The following values are all machine-learning estimates of the named functional's results, rather than calculations or measurements. Some random noise has been added.

Applied to a pair made of a Pt interstitial and a Ta interstitial in CuAu-type In₀.₅Ga₀.₅As (atomically ordered alloy), surrogate HSE06 hybrid DFT gives the pairing energy (neutral pair from neutral constituents, positive means attraction) as 1.3 eV.
Property: E_b for neutral pair from neutral constituents (energy released on pairing); system: the Bi_P–Na_i center in GaP; surrogate HSE06 hybrid DFT value: 0.7 eV.
Our surrogate HSE06 hybrid DFT estimate of the E_b (energy released on pairing) for neutral pair from neutral constituents for the fluorine-nitrogen pair (F_i–N_i) in zinc monoxide is about 2.0 eV.
For a complex of a single Ag adatom and La on the Mo sublattice at nearest-neighbour separation in single-layer MoS2 (remark: all defects neutral), the pairwise binding energy expected from surrogate HSE06 hybrid DFT is about 2.16 eV.
Surrogate HSE06 hybrid DFT puts the E$_{bind}$ (positive if bound) for neutral pair from neutral constituents for Be$_{\mathrm{Ga}}$-C$_{\mathrm{O}}$ in monoclinic gallium(III) oxide at 0.0 eV.
For the binding energy (positive if they attract) (between neutral defects) for a nearest-neighbor Te(O)–Ag(Ti) pair in rutile TiO2 (P42/mnm), the surrogate HSE06 hybrid DFT value is 3.41 eV.
The surrogate HSE06 hybrid DFT functional places the pairing energy (isolated defects minus complex) for neutral defects for the Be(Cu)-Liᵢ associate in cuprite (Cu₂O) at about 1.2 eV.
With surrogate HSE06 hybrid DFT, the association energy (energy released on pairing, with all species neutral) for single-layer WS2 with the Ta-on-W substitution sitting right next to a single Ga atom replacing W is about 0.5 eV.
In this work, the binding energy (positive means attraction) for neutral pair from neutral constituents for interstitial Hf next to interstitial Zr in α-quartz SiO2 (P3221) at the surrogate HSE06 hybrid DFT level is 1.1 eV.
